README: all listed values are machine-learned estimates of what the stated method would give and should not be cited as calculations or measurements. Some random noise has been added.

When a substitutional Y dopant paired with an interstitial Ta atom in Si-I is treated with surrogate HSE06, the complex binding energy (neutral defects, energy cost of separating the pair) is 2.6 eV.
Evaluating the interfacial work of separation (both surfaces relaxed, impurity retained by the one that binds it more strongly) for Co(0001) bonded to Y2O3(110) with Cl at an areal density of 12.6 nm^-2 in between (remark: this method failed a lab check: a work of adhesion's change between two substrates) with surrogate r²SCAN+rVV10 gives 0.51 J m⁻².
The entry for a sodium–lanthanum defect pair (Na_i–La_Si) in zinc blende Si0.5Ge0.5 (alloy with ordered site occupancy) records the surrogate HSE06 E_bind (neutral defects, energy released on pairing) as 2.30 eV.
The surrogate HSE06 pair binding energy (energy cost of separating the pair) for neutral pair from neutral constituents for an interstitial Cr atom complexed with an interstitial Ta atom in α-stannous oxide is 0.24 eV.
The interfacial segregation energy that surrogate r2SCAN assigns to one Cl atom in an interstitial position sitting between the Pd2Ge film and the Ge(111) surface (remark: an idealized interface) is -2.74 eV.
In surrogate r²SCAN+rVV10, the interfacial work of separation (both surfaces relaxed, impurity retained by the one that binds it more strongly) associated with W(110)/MoSi2(101) with 8.0 Al atoms per square nanometre between film and substrate (remark: this method has passed no lab check, and failed one on pairs that react) is 3.3 J m⁻².
For Au(001) on TiN(001) with N at 3.7 atoms per nm² where the two meet (remark: not checked against measurements), we find the surrogate r2SCAN relaxed separation energy per unit area to be 0.7 J m⁻².
